Machine-learning estimates, not calculations

1. Pm-3m MgPd(111) on P-3m1 Ba3MgNb2O9(0001): ML-estimated r²SCAN+rVV10 (remark: this method failed a lab check: work of separation) work of separation W$_{sep}$ 1.81 J/m2
2. film of CuSe$_{2}$(010) on AlInN$_{2}$(010) [wurtzite (10-10)]: ML-estimated r²SCAN+rVV10 (remark: this method failed a lab check: work of separation) work of separation W$_{sep}$ 0.82 J/m2
3. film of Cs(110) on cubic ZnS(110): ML-estimated r²SCAN+rVV10 (remark: this method failed a lab check: work of separation) work of separation W$_{sep}$ 0.48 J/m2
4. film of ZnSe(110) on KI(110): ML-estimated r²SCAN+rVV10 work of separation W$_{sep}$ 0.28 J/m2
5. Im-3m V(111) on Cmcm TiSi2(021): ML-estimated r²SCAN+rVV10 work of separation W$_{sep}$ 4.48 J/m2
6. film of Ni(100) on Ni$_{2}$Si(001): ML-estimated r²SCAN+rVV10 work of separation W$_{sep}$ 4.74 J/m2
7. Pm-3m Sc3InN(100) on F-43m Li2AgSb(100): ML-estimated r²SCAN+rVV10 (remark: this method failed a lab check: work of separation) work of separation W$_{sep}$ 1.89 J/m2
8. film of Hf$_{2}$Ge(101) on Ru$_{2}$B$_{3}$(10$\bar{1}$2): ML-estimated r²SCAN+rVV10 work of separation W$_{sep}$ 4.45 J/m2
9. Pt(111) on a B-terminated MgB$_{2}$(10$\bar{1}$4) (aluminium diboride structure) substrate: ML-estimated r²SCAN+rVV10 (remark: this method has passed no lab check, and failed one on pairs that react) work of separation W$_{sep}$ 3.88 J/m2
10. film of YbPd(110) on AlGaAs$_{2}$(001) [zincblende (100)]: ML-estimated r²SCAN+rVV10 (remark: this method failed a lab check: work of separation) work of separation W$_{sep}$ 1.92 J/m2
11. R32 Ni3S2(21-31) on Pm-3m FeNi3(110): ML-estimated r²SCAN+rVV10 work of separation W$_{sep}$ 2.69 J/m2
12. film of Nb$_{3}$Pt(100) on body-centered cubic W(110): ML-estimated r²SCAN+rVV10 work of separation W$_{sep}$ 5.34 J/m2
13. film of HoHg(110) on InGaN$_{2}$(010) [wurtzite (10-10)]: ML-estimated r²SCAN+rVV10 (remark: this method failed a lab check: work of separation) work of separation W$_{sep}$ 2.8 J/m2
14. Cu$_{3}$Au(111) on a HfC(110) (rock salt structure) substrate: ML-estimated r²SCAN+rVV10 (remark: this method has passed no lab check, and failed one on pairs that react) work of separation W$_{sep}$ 3.64 J/m2
15. Pnma PtSi(100) on Pnnm FeSe2(010): ML-estimated r²SCAN+rVV10 (remark: this method failed a lab check: work of separation) work of separation W$_{sep}$ 1.46 J/m2
16. film of YbIn(100) on K$_{2}$S(111): ML-estimated r²SCAN+rVV10 (remark: this method failed a lab check: work of separation) work of separation W$_{sep}$ 0.58 J/m2
17. film of MoP(10$\bar{1}$0) on Nb$_{3}$S$_{4}$(11$\bar{2}$0): ML-estimated r²SCAN+rVV10 work of separation W$_{sep}$ 1.05 J/m2
18. film of Pt$_{2}$Si$_{3}$(0001) on VNi$_{3}$(101): ML-estimated r²SCAN+rVV10 work of separation W$_{sep}$ 4.25 J/m2
19. film of ZnAl$_{2}$Te$_{4}$(100) on BaZnO$_{2}$(01$\bar{1}$2): ML-estimated r²SCAN+rVV10 work of separation W$_{sep}$ 0.46 J/m2
20. P42/mnm GeO2(101) on P3121 Se(10-10): ML-estimated r²SCAN+rVV10 work of separation W$_{sep}$ 0.38 J/m2
21. P63/mmc LiNbO2(0001) on Pnma TlAgTe(001): ML-estimated r²SCAN+rVV10 work of separation W$_{sep}$ 0.63 J/m2
22. film of SiSe$_{2}$(100) on BaMg$_{2}$Bi$_{2}$(0001): ML-estimated r²SCAN+rVV10 work of separation W$_{sep}$ 0.2 J/m2
23. Hf(0001) on a ZnTiO$_{3}$(10$\bar{1}$4) (ilmenite structure) substrate: ML-estimated r²SCAN+rVV10 (remark: this method failed a lab check: a work of adhesion's change between two substrates) work of separation W$_{sep}$ 2.86 J/m2
24. film of K$_{2}$O(110) on OsSb$_{2}$(110): ML-estimated r²SCAN+rVV10 work of separation W$_{sep}$ 1.17 J/m2